Surrogate-model predictions for real and hypothetical materials (not calculations)

ML-r²SCAN gives a PtSn₄/diamond(001) stack an interfacial energy per unit area (γ_int) of 4.25 J/m2.
ML-r2SCAN+rVV10 predicts that the NaTlAs₄O₁₂(311̄) surface [C2/m] has an ionisation energy of 7.89 eV.
ML-RPBE predicts that the TeIr₂(001) surface [Cmcm] has a nitrogen adsorption energy calculated with the RPBE functional of 1.30 eV.
ML-r2SCAN+rVV10 with HSE06 band edges predicts that a Rh(111)/CaSO₄(001) Schottky contact (remark: this method failed a lab check) has an electron injection barrier of 4.14 eV.
ML-r²SCAN predicts that a (111)-oriented surface of yttrium indium oxide YIn₃O₆ [Ibca] has a specific surface energy of 1.02 J/m2.
ML-HSE06 predicts that Tl₄SiCS₆ [Pmmm] has a predicted electronic band gap of 1.59 eV.
ML-r2SCAN+rVV10 predicts that amorphous Si86Ca8C6 oxynitride with 42% N (remark: a learned potential made the glass) has an E of 129 GPa.
ML-r2SCAN+rVV10 with HSE06 band edges predicts that a TiSi₂(001) [Cmcm]/Sr₂Si(001) Schottky contact (remark: this method failed a lab check) has an electron injection barrier of 0.39 eV.
ML-r2SCAN+rVV10 predicts that amorphous boron-carbon-hydrogen (35 at.% B, 41 at.% C and 24 at.% H, density 1.820 g/cm³) (remark: a learned potential made the glass) has a per-atom formation energy of 0.25 eV atom⁻¹.
ML-r²SCAN predicts that CoV on amorphous ZrO2 with 2 O/nm² between them (remark: a learned potential made the glass; this method failed a lab check) has an effective metal work function of 4.11 eV.
an ML model of a dielectric-dependent hybrid with spin–orbit coupling predicts that a β-Ga₁.₅Lu₀.₅O₃/β-Ga₀.₇₅Al₁.₂₅O₃ heterostructure, strained to β-Ga₂O₃ (010) (remark: this method failed a lab check) has a valence band offset of the first layer with respect to the second layer of 0.18 eV.
ML-r²SCAN gives Y₄Al₆Cr₃Cu₉ intermetallic [Fmmm] a bulk modulus of 99 GPa.
ML-r²SCAN gives Sr3B6O11(OH)2 [P1] an effective mass of electrons of 0.61 m_e.
ML-r2SCAN+rVV10 with HSE06 band edges gives Fm-3m Li2S(110) on P63mc CdBr2(0001) [4H polytype] a valence band offset of the film with respect to the substrate of 2.12 eV.
ML-r2SCAN with HSE06 band edges gives Te on N's site in K2Pu6V2Br9N7 [C2/m] (remark: further charges may be stable) a (+/0) charge transition level above the VBM of 0.98 eV.
ML-r²SCAN predicts that Ru₂Ni₃Zn₃ intermetallic [Pmmm] has a plasma energy of 4.02 eV.